Surrogate-model predictions for known or invented materials.

[ML-r2SCAN+rVV10] 1L PbI2 supported on Cu(100): unrelaxed separation energy per unit area = 0.48 J/m^2
[ML-r2SCAN+rVV10] 1L α-In2Se3 (tetrahedral In down) supported on TiTe2: unrelaxed separation energy per unit area = 0.24 J/m^2
[ML-r2SCAN+rVV10] monolayer WS2 on Ag(110): unrelaxed separation energy per unit area = 0.70 J/m^2
[ML-r2SCAN+rVV10] 1L WS2 supported on Td-MoTe2: unrelaxed separation energy per unit area = 0.26 J/m^2
[ML-r2SCAN+rVV10] 1L PtSe2 supported on Pt3Sn(111): unrelaxed separation energy per unit area = 1.20 J/m^2
[ML-r2SCAN+rVV10] 1L SnO supported on Pt(100): unrelaxed separation energy per unit area = 2.82 J/m^2
[ML-r2SCAN+rVV10] 1L MoSSe (Se side down) supported on HfTe2: unrelaxed separation energy per unit area = 0.26 J/m^2
[ML-r2SCAN+rVV10] 1L WSSe (S side down) supported on VTe2: unrelaxed separation energy per unit area = 0.29 J/m^2
[ML-r2SCAN+rVV10] 1L ZrSe2 supported on WSi2(110): unrelaxed separation energy per unit area = 0.95 J/m^2
[ML-r2SCAN+rVV10] monolayer WS2 on CoSi2(110): unrelaxed separation energy per unit area = 0.45 J/m^2
[ML-r2SCAN+rVV10] 1L MoSSe (Se side down) supported on Rh(111): unrelaxed separation energy per unit area = 1.40 J/m^2
[ML-r2SCAN+rVV10] 1L ZrSe3 supported on Nb2CS2: unrelaxed separation energy per unit area = 0.33 J/m^2